Predictions of a model fitted to DFT for materials that may not exist (not simulated directly)

ML-HSE06 + spin-orbit coupling gives the Cd0.3125Mg0.6875S/GaAs interface grown on Si0.5Ge0.5(001) (remark: this method failed a lab check) a conduction band lineup (GaAs measured from Cd0.3125Mg0.6875S) of 0.0 eV. ML-HSE06 + spin-orbit coupling predicts that the In0.5625Al0.4375As/In0.0625Al0.9375As0.3125Sb0.6875 interface grown on ZnSe0.5Te0.5(110) (remark: this method failed a lab check) has a conduction band lineup (In0.0625Al0.9375As0.3125Sb0.6875 measured from In0.5625Al0.4375As) of 0.3 eV.